Crystal  Symmetry  System  Functional  Specific surface energy [J m-2]
(01-18) Lu2Zn3Hg3Te3Se7 surface  R3m, rhombohedral  -  ML-r2SCAN  0.29
(2 0 1) Ca3ZrSi2O9 surface  P-1, triclinic  -  ML-r2SCAN  1.03
(1 0 1) CaRuP4 surface  I4/mcm, tetragonal  -  ML-r2SCAN  0.89
(1 0 1) CrBO3 surface  Pnma, orthorhombic  -  ML-r2SCAN  1.32
(1 1 2) BaMoO4 surface  I41/a, tetragonal  -  ML-r2SCAN  0.50
(20-21) CrPd3 surface  P63/mmc, hexagonal  -  ML-r2SCAN  1.69
(11-24) YAlSb surface  P63/mmc, hexagonal  -  ML-r2SCAN  0.59
(1 0 0) Yb2Si5N8 surface  Pmn21, orthorhombic  -  ML-r2SCAN  1.93
(0 0 1) Sc2Al2Ni3Pt14Rh35 surface  Pmm2, orthorhombic  -  ML-r2SCAN  2.12
(2 1 1) In8Se surface  I4/mmm, tetragonal  -  ML-r2SCAN  0.30
SrCoO2  C2  (10-2) surface  ML-r2SCAN  0.83
BaCaN  P-1  (001) surface  ML-r2SCAN+rVV10  0.36
(1 1 1) Ag2PbBeSe3S surface  Cm, monoclinic  -  ML-r2SCAN+rVV10  0.44
Cu4HgIn  P63mc  (21-30) surface  ML-r2SCAN  1.08
(1 1 0) In4SiS4 surface  Pa-3, cubic  -  ML-r2SCAN  0.59
(0 2 1) TbReSi surface  Cmcm, orthorhombic  -  ML-r2SCAN  1.75
Ca2RhP3  P21/c  (001) surface  ML-r2SCAN+rVV10  0.99
(0 0 1) SbAsO4 surface  P4/nmm, tetragonal  -  ML-r2SCAN+rVV10  0.18
(1 2 0) FeTc4 surface  I4/m, tetragonal  -  ML-r2SCAN  2.96
(10-10) NiIr3 surface  P63/mmc, hexagonal  -  ML-r2SCAN  2.34
(1 2 1) GaSn4Bi7TePd7 surface  Immm, orthorhombic  -  ML-r2SCAN  0.54
PbMg8Cd3S12  P1  (111) surface  ML-r2SCAN+rVV10  0.64
(1 1 0) CeMgZn2 surface  Fm-3m, cubic  -  ML-r2SCAN  1.10
(1 1 1) HfO2 surface  Pbca, orthorhombic  -  ML-r2SCAN  1.38
(2 1 1) ZnCuPd5Au surface  Pbam, orthorhombic  -  ML-r2SCAN  1.47
Ti2ReZn  Fm-3m  (110) surface  ML-r2SCAN  2.27
(1 0 2) GdGaSn2 surface  P4/mmm, tetragonal  -  ML-r2SCAN  0.64
(4 0 -3) RbEuCr2O8 surface  C2/m, monoclinic  -  ML-r2SCAN  0.29
SrNi2GeAs  I4mm  (118) surface  ML-r2SCAN  0.86
(01-12) Pd4Pt2Ag surface  R-3m, rhombohedral  -  ML-r2SCAN  1.61
(0 3 1) OsAu2 surface  Immm, orthorhombic  -  ML-r2SCAN  1.14
Ba3Ag7Ga4  Immm  (001) surface  ML-r2SCAN  0.65